Machine-learning estimates, not calculations

We ran ML-estimated HSE06 on the Al_Hf-Ca_Hf complex in HfO2 (Pca21) (remark: shallow levels aren't counted) and found that its ε(0/-1) above the valence band maximum is 1.01 eV.

We ran ML-estimated HSE06 on C on O's site next to interstitial Be in α-Al2O3 (R-3c) (remark: shallow levels aren't counted) and found that its transition level for 0/-2 relative to the VBM is 7.62 eV.